Q: What does ML-r2SCAN+rVV10 with HSE06 band edges give for Fm-3m KH(110) on R-3c Al2O3(0001)?
A: The valence band step from the substrate to the film is 2.0 eV.

Task: estimate the ML-HSE06 result for CuNiHfO4 [Pc].
Answer: electronic part of the relative permittivity (εel) 4.6